{"compound": "Na3GeTeSe2", "space_group": "P21/c", "method": "ML-r2SCAN", "electron effective mass along [001] [m₀]": 0.58}
{"compound": "K₂TiGe₆O₁₅", "space_group": "P1̄, triclinic", "method": "ML-r2SCAN+SOC", "conduction-band spin splitting Δ_c [meV]": 0.0}